Rough figures, taken from calculations and perturbed at random

* monoclinic hafnium oxide (P2_1/c), C-for-O substitution neighboring a Ca-for-Hf substitution: approximate DFT-HSE06 E_bind for C_O′ + Ca_Hf′′ -> (C_O–Ca_Hf)′′′ (> 0 is attractive) -0.47 eV